Estimates, from a fitted model

# ML-estimated energy gap [eV]; ML-estimated thermal conductivity λ [W/mK]
SnNb2O5.52S0.48 (space group C2/c): 2.11, 1.63
Si0.25Ge0.75O2: 5.74, 7.3
Na2SrSiS4 (space group R3c): 4.29, 1.35
AuIrTe2: 0.56, 11.4
AgAl0.1Ga0.9O2: 2.62, 4.20
Zn3Bi2Te6: 0.58, 0.92
Fe1.95Cu0.05O3 (space group R-3c): 2.17, 10.1
FeCl1.2Br0.8: 3.64, 2.22
KAg2SbSe0.2S3.8: 2.17, 0.442
Nd2VMnO6: 0.89, 2.29
cadmium peroxide (CdO2) (space group I-42d): 3.57, 5.7
Na3Sm3Zn3B2O12: 3.83, 1.90
FeSeBO2: 2.20, 3.77
BiBr0.1I0.9O: 1.71, 0.89
ZnS0.34Se0.66: 2.87, 7.3
K2InAgCl6: 3.55, 0.65
H7C3N6Cl0.03Br0.97: 4.85, 1.66
CoC2(SBr)2: 2.27, 2.51
EuGa0.5Fe0.5O3: 2.38, 4.64
C3Br5: 3.77, 1.96
Sr6HfO8: 5.09, 2.69
CuSnS3: 1.21, 1.63
Sr2GdBiO6: 2.69, 1.85
Cu0.99Co0.01WO4 (space group P-1): 2.32, 3.78
Rb0.05K1.95FeGe3Se8: 1.85, 0.82
ErFeS3: 0.79, 1.71
Ag4(PS5)3: 2.47, 0.85
MgTeO4: 3.92, 18.1
GeHg4O6: 2.32, 1.93
Ag2TbI5: 2.65, 0.348
Mn0.9Zr0.1GeC2: 1.55, 12.8
RbLa2AsS7: 2.57, 0.85